Machine-learning estimates, not calculations

According to surrogate HSE06, one B atom in place of a host Hf atom paired with substitutional Y on the Hf site at nearest-neighbour distance in monoclinic HfO2 has an association energy for B_Hf(-1) + Y_Hf(-1) → B_Hf–Y_Hf(-2) of 0.28 eV.
According to ML-predicted HSE06, the nearest-neighbour configuration of one Cr atom in an interstitial position and W at a site normally held by B in bulk hexagonal BN has a defect-pair binding energy for W_B(+3) + Cr_i(+2) → W_B–Cr_i(+5) of -2.77 eV.